Neither calculated nor measured, every value below is a machine-learned model's estimate of what the named method would find. Some random noise has been added.

The ML-r2SCAN prediction for the relaxed work of separation (impurity left on the energetically preferred surface) of the Mo(110)/NaCl(110) interface with C at a coverage of 2/3 ML (remark: not checked against measurements) is 0.4 J/m2.
Our ML-r2SCAN estimate of the relaxed interfacial work of separation for the Ba(110)/VC(110) boundary decorated with 3.7 atoms/nm² of H (remark: not checked against measurements) is 2.1 J/m2.
ML-r2SCAN predicts the work of separation after relaxation for an interface holding H impurities at 1.1e15 cm⁻² between Cr(110) and Pd2Si(10-11) (remark: not checked against measurements) to be 1.8 J/m2.
Our ML-r2SCAN+rVV10 estimate of the relaxed separation energy per unit area for an overlayer of Tl(0001) on β-gallia-structured Ga2O3(100) with 12.8 N atoms per square nanometre at the buried interface (remark: this method failed a lab check: a work of adhesion's change between two substrates) is about 0.7 J/m2.
System: the Be(0001)/MoB2(10-14) junction incorporating O at a coverage of 1/4 ML (remark: this method has passed no lab check, and failed one on pairs that react); functional: ML-r2SCAN+rVV10; relaxed work of separation (cost per unit area of detaching the film, with the impurity on the more favourable face): 1.8 J/m2.
Density functional theory with ML-r2SCAN puts the relaxed separation work (lower of the values for leaving the impurity on the film or on the substrate) for Ag(111) on WB(112) with 13.0 atoms/nm² of B between them (remark: not checked against measurements) at 1.5 J/m2.
